1. MnGeF$_{8}$ (C2/m): ML-r²SCAN+rVV10 bulk elastic modulus 35.1 GPa
2. Sc9Ti9In3Pt10 (P-31m): ML-r2SCAN bulk elastic modulus 130 GPa